Estimates, from a fitted model

For each compound: ML-estimated energy of formation [eV per atom]; ML-estimated polycrystalline shear modulus [gigapascals]; ML-estimated Debye temperature [K]
PtN 0.35, 80, 302
Li3Zn3PRh6O16 -1.54, 52, 411
K5Ga3F14 -3.08, 17.4, 303
Cu3Se4 -0.15, 18.0, 214
ZrTe2O8 -1.79, 80, 489
Na2SSe4Sn4 -0.66, 14.1, 186
LaAl0.3Ni4.7 -0.29, 59, 370
KZnN -0.19, 37.1, 365
Na1.7Si0.3 -0.06, 6.0, 235
GdGa3P4 -0.75, 41.7, 355
Pd3RuBr10 -0.46, 7.5, 129
Dy2SnO5 -3.21, 64, 398
CsCd(IO2)3 -0.86, 16.7, 181
Cr4CO4 -1.71, 74, 533
YbAl -0.41, 32.5, 248
Ba3Se8 -1.29, 20.0, 201
CaFe2 0.06, 36.7, 329
Si2Bi2O7 -2.27, 44.0, 362
RuAgS2 -0.34, 26.4, 232
AgB3F2O5Rb2 -2.45, 17.1, 282
CeSeCl -2.44, 29.6, 252
Li2Al -0.13, 20.6, 466
Na2Nb3Br11O9 -1.42, 9.5, 173
Mo3S7Br4 -0.62, 8.7, 165
Bi6TeO12 -1.24, 32.3, 236
GaCu -0.13, 49.2, 344
Sc2Ti2O7 -3.56, 96, 656
VCu2 0.06, 62, 383
HfAl1.05Zn1.95 -0.41, 72, 373
CsLa2SeF5 -3.71, 27.2, 260
BeFe2O4 -2.08, 82, 658
Cl21Sc3W2 -1.57, 6.8, 162